# Output of a DFT surrogate for known or invented materials

When RbAcS2 (R-3m) is calculated with ML-r2SCAN + SOC, the valence-band spin splitting is 0.00 meV.
When (N2H5)2(C6O4F2) (P-1) is calculated with ML-r2SCAN + SOC, the valence-band spin splitting is 0.00 meV.
We ran ML-r2SCAN + SOC on Y2HfS5 (C2/m) and found that its valence-band spin splitting is 0.00 meV.
When K2SnTe3 (P-1) is calculated with ML-r2SCAN + SOC, the valence-band spin splitting is 0.00 meV.
When BeTcH9 (P63/mmc) is calculated with ML-r2SCAN + SOC, the valence-band spin splitting is 0.00 meV.
We ran ML-r2SCAN + SOC on Pb2LuIn3O8 (Pn-3m) and found that its valence-band spin splitting is 0.00 meV.
When KPa(VSe4)2 (P2/c) is calculated with ML-r2SCAN + SOC, the valence-band spin splitting is 0.00 meV.
When Hg6Si2O7 (C2/m) is calculated with ML-r2SCAN + SOC, the valence-band spin splitting is 0.00 meV.
We ran ML-r2SCAN + SOC on Cd3ZnSe4 (I-42m) and found that its valence-band spin splitting is 0.00 meV.
We ran ML-r2SCAN + SOC on Tl3TeBr (P63/mmc) and found that its valence-band spin splitting is 0.00 meV.
When CsSr2NbO5 (Immm) is calculated with ML-r2SCAN + SOC, the valence-band spin splitting is 0.00 meV.
When C6H8O4 (P1) is calculated with ML-r2SCAN + SOC, the valence-band spin splitting is 0.01 meV.
When NdZn3P3 (Pnma) is calculated with ML-r2SCAN + SOC, the valence-band spin splitting is 0.00 meV.
When FrRbBeP4 (P21) is calculated with ML-r2SCAN + SOC, the valence-band spin splitting is 2.75 meV.
We ran ML-r2SCAN + SOC on CaCeO3 (Pnma) and found that its valence-band spin splitting is 0.00 meV.
When Pa3ZnB4Ir3S19 (P-1) is calculated with ML-r2SCAN + SOC, the valence-band spin splitting is 0.00 meV.
When C8H13I2NO4 (P21) is calculated with ML-r2SCAN + SOC, the valence-band spin splitting is 19.04 meV.
We ran ML-r2SCAN + SOC on HgBiAlS4 (P21/m) and found that its valence-band spin splitting is 0.00 meV.
We ran ML-r2SCAN + SOC on GaBrCl (C2/m) and found that its valence-band spin splitting is 0.00 meV.
When SrMgO2 (P3121) is calculated with ML-r2SCAN + SOC, the valence-band spin splitting is 2.08 meV.
When SnAmVBr6 (P-31c) is calculated with ML-r2SCAN + SOC, the valence-band spin splitting is 0.00 meV.
We ran ML-r2SCAN + SOC on Cs3Rb2ReO6 (C2/m) and found that its valence-band spin splitting is 0.00 meV.
When LiSn(C2O4)F (P21/c) is calculated with ML-r2SCAN + SOC, the valence-band spin splitting is 0.00 meV.
When Ti3Hg12GeO14 (P3) is calculated with ML-r2SCAN + SOC, the valence-band spin splitting is 4.72 meV.